Rough figures, taken from calculations and perturbed at random

approximate HSE06 run on monoclinic HfO2, nearest-neighbor pair of titanium at a hafnium site and barium in place of one hafnium atom (remark: the host may rearrange around Ba_Hf–Ti_Hf(0); the host may rearrange around Ba_Hf(0)) finished: binding energy (positive if they attract) (Ba_Hf(0) + Ti_Hf(0) → Ba_Hf–Ti_Hf(0)) = 1.16 eV